{"formula": "Hf5Pd4Al4", "sg": "I4/m", "xc": "ML-PBEsol", "bulk resistivity at room temperature [μΩ·cm]": 73}